# Approximate values from a learned model for possibly hypothetical materials (not simulated directly)

[ML-DFT-r2SCAN] HfCo4Ir [F-43m], (110) surface: work function φ = 4.4 eV
[ML-DFT-r2SCAN] intermetallic Sr10Ta2Fe3 [Amm2, no. 38], (011) surface plane: work function φ = 2.6 eV
[ML-DFT-r2SCAN] Sc3MoC4 (scandium molybdenum carbide) [Immm, no. 71], (100) surface plane: work function φ = 3.6 eV
[ML-DFT-r2SCAN] W4MoSi [P4/nmm], (103) surface: work function φ = 4.6 eV
[ML-DFT-r2SCAN] intermetallic SrNi5 [P6/mmm, no. 191], (11-20) surface plane: work function φ = 3.5 eV
[ML-DFT-r2SCAN] LaHfFe2 [P21/m], (001) surface: work function φ = 2.5 eV
[ML-r2SCAN+rVV10] intermetallic Fr2Au [P6_3/mmc, no. 194], (11-28) surface plane: work function φ = 1.9 eV
[ML-DFT-r2SCAN] Sc3Cu4Nb2 [P-62m], (20-21) surface: work function φ = 3.7 eV
[ML-DFT-r2SCAN] Ti2S3 (titanium sesquisulfide) [I4/mmm, no. 139], (101) surface plane: work function φ = 4.8 eV
[ML-DFT-r2SCAN] Na2TbGa2Ge2 (sodium terbium gallium germanide) [R-3m, no. 166], (0001) surface plane: work function φ = 2.5 eV
[ML-DFT-r2SCAN] intermetallic Fe10Co8Ni7 [Fmm2, no. 42], (113) surface plane: work function φ = 4.9 eV
[ML-DFT-r2SCAN] Ti2W3Ni [P-3m1], (11-20) surface: work function φ = 4.6 eV
[ML-DFT-r2SCAN] Nb5GeTe2 [I4/mcm, no. 140], (321) surface plane: work function φ = 3.9 eV
[ML-DFT-r2SCAN] La2Pt3Au4 [Cmcm], (001) surface: work function φ = 4.4 eV
[ML-DFT-r2SCAN] intermetallic NiCu5Al2 [P4/mmm, no. 123], (113) surface plane: work function φ = 4.7 eV
[ML-RPBE] W2RuB2 (tungsten ruthenium boride) [Pnnm, no. 58], (010) surface plane: work function φ = 4.8 eV
[ML-DFT-r2SCAN] intermetallic Zr2TiAl2 [P4/mbm, no. 127], (201) surface plane: work function φ = 4.1 eV
[ML-DFT-r2SCAN] intermetallic MnCoZn [I4/mmm, no. 139], (118) surface plane: work function φ = 4.1 eV
[ML-DFT-r2SCAN] intermetallic Fe7Al3 [C2/m, no. 12], (310) surface plane: work function φ = 4.6 eV
[ML-DFT-PBEsol] MnFeGa2 [Pmmn], (001) surface: work function φ = 4.5 eV
[ML-DFT-r2SCAN] MoPt2 [Immm], (001) surface: work function φ = 5.4 eV
[ML-DFT-r2SCAN] Sr3Au2Sb2 (strontium gold antimonide) [Immm, no. 71], (114) surface plane: work function φ = 3.4 eV
[ML-r2SCAN+rVV10] MnNb3Se8 [P-6m2], (10-13) surface: work function φ = 5.3 eV
[ML-DFT-r2SCAN] intermetallic Mn6Rh [R-3m, no. 166], (11-20) surface plane: work function φ = 4.4 eV
[ML-DFT-r2SCAN] TiMnFe2 [P4/mmm], (116) surface: work function φ = 3.9 eV
[ML-DFT-r2SCAN] GdPtZn [Pnma], (210) surface: work function φ = 3.6 eV
[ML-r2SCAN+rVV10] intermetallic K2Rh2Sn [Immm, no. 71], (001) surface plane: work function φ = 1.5 eV
[ML-DFT-r2SCAN] O2Cu3Ga [Immm], (103) surface: work function φ = 4.7 eV
[ML-DFT-r2SCAN] Ni2C [Pnnm], (011) surface: work function φ = 4.9 eV
[ML-DFT-r2SCAN] Fe3Mo5N8 (iron molybdenum nitride) [C2/m, no. 12], (20-1) surface plane: work function φ = 4.1 eV
[ML-DFT-r2SCAN] ScGaAlGe (scandium gallium aluminum germanide) [I-4m2, no. 119], (100) surface plane: work function φ = 4.2 eV
[ML-DFT-r2SCAN] Sc2AsSe [P6_3/mmc, no. 194], (10-10) surface plane: work function φ = 3.7 eV